Estimates, from a fitted model

Panel (b): In2SnHgSe6 (#146), room-temperature ML-estimated bandgap 1.79 electron-volts. Update: SrIn4Se7 ML-estimated thermal conductivity is 0.0045 W/(cm K). Fe3AlN (#63) has an ML-estimated volume per atom of 10.40 Å³ per atom. As discussed, the ML-estimated work function of Au0.9Os0.1 (#227) is 5.36 eV. In addition, the ML-estimated band gap of Bi2Te1.41Se1.59 is 0.54 eV. The room-temperature ML-estimated bulk modulus in CaHS0.04O1.96 is 18 GPa. Take the ML-estimated high-frequency dielectric constant of BeO0.75S0.25 to be 3.64. The reference value for the ML-estimated band gap of Zn0.97Cd0.03Te [#216] is 2.31 electron-volts.